# Values estimated by a neural network

Task: estimate the ML-r2SCAN+rVV10 result for Y2ZrS5 in Cmcm.
Answer: estimated lowest direct energy gap with spin–orbit effects 2.07 eV

Q: What does ML-r2SCAN and HSE06 give for SrCaN2 in #12?
A: The n_max − n_min is 0.368.

Task: estimate the ML-r2SCAN+rVV10 and r2SCAN result for Bi3InS6 in #36.
Answer: highest infrared-active longitudinal optical mode frequency 333 1/cm

Q: What does ML-r²SCAN give for SrCaLi2P2 in #164 (at 300 K)?
A: The 90% thermal conductivity accumulation frequency is 190 1/cm.

Q: What does ML-r2SCAN+rVV10 and r2SCAN give for La3AsS6 in #36?
A: The piezoelectric voltage constant g33 maximized over crystal orientation is 62 mV m/N.

Task: estimate the ML-r²SCAN result for In3Ta3Ru10Ba4 in #38.
Answer: DOS at the Fermi level 0.639 per eV per atom

Task: estimate the ML-r²SCAN result for Mg2Ge in Fm-3m.
Answer: B 55 GPa

Q: What does ML-r²SCAN give for AcRh3B2 in #191?
A: The optical dielectric constant (imaginary part, 633 nm) is 16.9.

Q: What does ML-r2SCAN+rVV10 give for P63/mmc Hf(0001) on Pm-3m TbHg(110)?
A: The contact potential difference (CPD) is 0.83 eV.

Task: estimate the ML-r²SCAN result for Ca2Pd5Se2 in P4/mmm.
Answer: bulk-to-shear modulus ratio 3.23

Q: What does ML-r²SCAN give for Sr3LaPt8 in #160?
A: The lightness (L*) is 80.9.

Q: What does ML-r2SCAN with spin–orbit coupling give for KZnAsI2Br6 in P4/nmm?
A: The CB spin-splitting coefficient α is 0.0000 eV Å.